{"compound": "VRh6Sb", "space_group": "P4/mmm", "method": "ML-r2SCAN meta-GGA", "remark": "probably metallic, and in good metals electrons carry most of the heat", "minimum lattice thermal conductivity [W/(m K)]": 1.2}
{"compound": "Cs3Cl2Br", "space_group": "Immm", "method": "ML-r²SCAN+rVV10", "distance to the next valence band [eV]": 0.00}